## Sr3Lu2In2O9 [No. 155]
ML-r2SCAN results
remark: without LO-TO splitting
ω_max(Γ): 659 cm⁻¹